Estimates for ideal, clean interfaces

surrogate r2SCAN+rVV10 predicts that a TaNi3(010)/BaSnO3(110) stack (remark: this method failed a lab check: work of separation) has a separation work of 3.02 J/m^2.
surrogate r2SCAN+rVV10 gives a HfIr3(110)/CuGaS2(101) stack (remark: this method failed a lab check: work of separation) a separation work of 2.45 J/m^2.